Estimates, from a fitted model

Columns: ML-estimated average volume per atom [Å³]; ML-estimated formation enthalpy [eV per atom]; ML-estimated thermal conductivity [W/(cm K)]; ML-estimated Debye temperature [kelvins]
Ga2FePb4S6F4 is 19.81, -1.35, 0.010, 230
K2CaF4 is 17.63, -3.52, 0.033, 370
H10As2Ge4Br8O3 is 20.3, -0.64, 0.009, 160
Er4InCo2Ge4 is 19.32, -0.75, 0.026, 290
BaNa2SiSe4 is 27.4, -1.40, 0.010, 210
CaSb4Ru is 24.7, -0.44, 0.030, 250
Zr3S3C6N10 is 16.90, -0.45, 0.049, 280
SiAg6SnS8 is 22.2, -0.35, 0.0031, 190